| formula | symmetry | system | functional | formation energy [eV] |
|---|---|---|---|---|
| Y3GaTe2 | No. 12 | neutral missing tellurium atom (VTe), under tellurium-rich conditions | ML-DFT (r2SCAN) | 4.29 |
| Sr2PtGe | Cmcm | neutral Ge vacancy, Ge-rich | ML-DFT (r2SCAN) | 2.31 |
| Li2Rh3NbO8 | P63mc | neutral O vacancy, O-rich | ML-r2SCAN+rVV10 | 3.40 |
| Y2BiS2 | No. 139 | neutral missing bismuth atom (VBi), under bismuth-rich conditions | ML-DFT (r2SCAN) | 0.66 |
| ZrPd4Sn | No. 216 | neutral missing tin atom (VSn), under tin-rich conditions | ML-DFT (r2SCAN) | 1.14 |
| SrPdGe | P213 | neutral Sr vacancy, Sr-rich | ML-DFT (r2SCAN) | 3.30 |
| Hf5Te4 | I4/m | neutral Te vacancy, Te-rich | ML-DFT (r2SCAN) | 3.70 |
| Yb3Ti8O17 | No. 12 | neutral missing oxygen atom (VO), under oxygen-rich conditions | ML-DFT (r2SCAN) | 6.00 |
| Pb3BiNiNb3O13 | No. 166 | neutral missing bismuth atom (VBi), under bismuth-rich conditions | ML-r2SCAN+U | 4.16 |
| SrIrSeO6 | No. 149 | neutral missing oxygen atom (VO), under oxygen-rich conditions | ML-DFT (r2SCAN) | 2.40 |
| CaRhIn4 | Pmma | neutral Rh vacancy, Rh-rich | ML-DFT (r2SCAN) | 1.85 |
| TiRu | No. 221 | neutral missing ruthenium atom (VRu), under ruthenium-rich conditions | ML-DFT (r2SCAN) | 2.95 |
| Li3CaYHfS6 | No. 90 | neutral missing lithium atom (VLi), under lithium-rich conditions | ML-DFT (r2SCAN) | 3.58 |
| MoTi3N4 | No. 65 | neutral missing titanium atom (VTi), under titanium-rich conditions | ML-DFT (r2SCAN) | 2.50 |
| Ti3Nb2In | No. 123 | neutral missing indium atom (VIn), under indium-rich conditions | ML-DFT (r2SCAN) | 2.86 |
| Sr2HfTcW3O15 | No. 4 | neutral missing oxygen atom (VO), under oxygen-rich conditions | ML-DFT (r2SCAN) | 4.23 |
| Sc2GeS | No. 122 | neutral missing sulfur atom (VS), under sulfur-rich conditions | ML-hybrid DFT (HSE06) | 4.74 |
| HgMg4Te5 | I-4m2 | neutral Te vacancy, Te-rich | ML-r2SCAN+rVV10 | 2.14 |
| SnSbTe3 | R-3 | neutral Sb vacancy, Sb-rich | ML-DFT (r2SCAN) | 0.88 |
| Li3Ag7Sn2 | No. 139 | neutral missing silver atom (VAg), under silver-rich conditions | ML-DFT (r2SCAN) | 0.40 |
| ScBe9Si3 | No. 140 | neutral missing silicon atom (VSi), under silicon-rich conditions | ML-DFT (r2SCAN) | 1.17 |
| CaZn2As4PbO10 | No. 36 | neutral missing oxygen atom (VO), under oxygen-rich conditions | ML-r2SCAN+rVV10 | 3.37 |
| AgBe2SSe | No. 129 | neutral missing selenium atom (VSe), under selenium-rich conditions | ML-DFT (r2SCAN) | 2.60 |
| Rb2USi4O12 | No. 2 | neutral missing rubidium atom (VRb), under rubidium-rich conditions | ML-DFT (r2SCAN) | 5.76 |
| C4H10CdN6OS2 | No. 13 | neutral missing oxygen atom (VO), under oxygen-rich conditions | ML-DFT (r2SCAN) | 3.39 |
| Sc3SnTe | No. 129 | neutral missing tellurium atom (VTe), under tellurium-rich conditions | ML-r2SCAN+rVV10 | 4.12 |
| SrCu4P2 | P42/mnm | neutral P vacancy, P-rich | ML-DFT (r2SCAN) | 2.41 |
| BaY2Zn3 | No. 123 | neutral missing barium atom (VBa), under barium-rich conditions | ML-DFT (r2SCAN) | 1.53 |
| BaIr4Si6 | I-42m | neutral Ba vacancy, Ba-rich | ML-DFT (r2SCAN) | 2.45 |
| Li2CaSiSe4 | No. 121 | neutral missing lithium atom (VLi), under lithium-rich conditions | ML-r2SCAN+rVV10 | 2.84 |
| Cu2MnSnSeS3 | No. 8 | neutral missing sulfur atom (VS), under sulfur-rich conditions | ML-DFT (r2SCAN) | 1.92 |
| Ba2CuAgN | No. 11 | neutral missing nitrogen atom (VN), under nitrogen-rich conditions | ML-DFT (r2SCAN) | 1.34 |